# Predictions of a model fitted to DFT for known or invented materials (not calculations)

Calculations on R-3m Bi2Te2Se(0001) on P-3m1 ZrS2(0001) with ML-r2SCAN+rVV10 with HSE06 band edges yield a valence offset (film less substrate) of 1.22 eV.